Estimates, from a fitted model

ML-estimated band gap [eV]:
InTi4Se8: 0.20
C0.85Ge0.15 (space group P63/mmc): 3.33
Co2Na4Rb2S5: 1.72
LaAg(SiO3)2: 4.32
Na0.9Li0.1VO3: 2.91
P2S3: 3.11
K0.06CdBi4Pb1.94S9 (space group No. 12): 1.03
Bi3.2O12Sb0.8Si3: 4.06